Task: estimate the ML-r²SCAN with HSE06's shift result for amorphous B0.89Ba0.11Ox (remark: a learned potential made the glass; this method failed a lab check).
Answer: estimated E_Tauc 7.16 eV

Q: What does ML-DFT (r2SCAN) give for La2Au3In (space group Fmmm)?
A: The average linear thermal expansivity at T = 300 K is 14.0 ppm/K.

Task: estimate the ML-r²SCAN+rVV10, from the Fermi surface result for RbEu2As (space group R-3m).
Answer: directionally averaged Drude plasma energy 0.95 eV

Q: What does ML-r²SCAN, quasi-harmonic to first order give for Be3Si4Ge5As7 (space group I-42d)?
A: The mean linear thermal expansion coefficient at 300 K from r2SCAN is 5.3 ppm/K.

Q: What does ML-DFT (r2SCAN) give for V2Ir3Pt3 (space group Pm)?
A: The G-modulus is 141 GPa.

Q: What does ML-DFT (r2SCAN) give for Pt4CuSi2 (10-11) (space group P-3m1)?
A: The surface formation energy is 1.46 J/m².

Q: What does ML-DFT (r2SCAN) give for Y4HfN5 (space group Immm)?
A: The G-modulus is 143 GPa.

Task: estimate the ML-r²SCAN+rVV10 result for tetragonal CdZnTe2 (100) [zincblende (110)] with a cubic KCl (100) overlayer, lattice match 2 (remark: this method failed a lab check).
Answer: work of separation 0.17 J/m²